Predictions of a model fitted to DFT for known or invented materials (not calculations):

ML-HSE06 run on monoclinic Ba4Cu2Ni2IrOsO12 (No. 5) finished: estimated band-gap energy = 1.4 eV
ML-G0W0 with spin-orbit coupling run on tetragonal Cd3BeS4 (No. 121) finished: estimated band-gap energy = 3.0 eV
ML-HSE06 run on monoclinic TlMn2O4 (No. 10) finished: estimated band-gap energy = 1.4 eV
ML-HSE06 run on Rb3LiNb4(PO4)8 (P1) finished: estimated band-gap energy = 4.5 eV
ML-HSE06 run on monoclinic PbHf(AsO4)2 (No. 12) finished: estimated band-gap energy = 5.3 eV
ML-GW (G0W0@r2SCAN) run on triclinic Zn8Cd4Te9S3 (No. 2) finished: estimated band-gap energy = 2.1 eV
ML-HSE06 run on orthorhombic RbLi2Br3 (No. 71) finished: estimated band-gap energy = 5.6 eV
ML-HSE06 run on rhombohedral Ba2MnTiO6 (No. 160) finished: estimated band-gap energy = 3.3 eV
ML-HSE06 run on tetragonal Cs4Rb2BaSr3F14 (No. 100) finished: estimated band-gap energy = 7.5 eV
ML-HSE06 run on monoclinic Na3InN2 (No. 14) finished: estimated band-gap energy = 1.4 eV
ML-HSE06 run on cubic PdCr2S4 (No. 227) finished: estimated band-gap energy = 0.0 eV
ML-HSE06 run on rhombohedral Sr6Ag6PoTe9Se3 (No. 166) finished: estimated band-gap energy = 0.1 eV
ML-HSE06 run on TiPb2O6 (Pnn2) finished: estimated band-gap energy = 1.8 eV
ML-HSE06 run on monoclinic Tl2AuF6 (No. 12) finished: estimated band-gap energy = 2.3 eV
ML-HSE06 run on monoclinic Y6Bi3SbIr2 (No. 12) finished: estimated band-gap energy = 0.0 eV
ML-HSE06 run on triclinic PdHg4S2Br2 (No. 2) finished: estimated band-gap energy = 1.9 eV
ML-HSE06 run on Na3Ac3PaO8 (C2/m) finished: estimated band-gap energy = 0.8 eV
ML-GW (G0W0@r2SCAN) run on rhombohedral Hf2Zr3Zn10O20 (No. 166) finished: estimated band-gap energy = 4.3 eV
ML-HSE06 run on monoclinic Ca2HfTaO6 (No. 14) finished: estimated band-gap energy = 0.7 eV
ML-HSE06 run on Ti29S30 (Cm) finished: estimated band-gap energy = 0.0 eV
ML-GW (G0W0@HSE06) run on AgCd2GaTe2S2 (Cm) finished: estimated band-gap energy = 1.1 eV
ML-HSE06 run on trigonal RbNb2TlF12 (No. 150) finished: estimated band-gap energy = 6.0 eV
ML-HSE06 run on orthorhombic CaYLiTe2Se (No. 63) finished: estimated band-gap energy = 1.6 eV
ML-HSE06 run on rhombohedral NaHSn2Br6 (No. 146) finished: estimated band-gap energy = 3.2 eV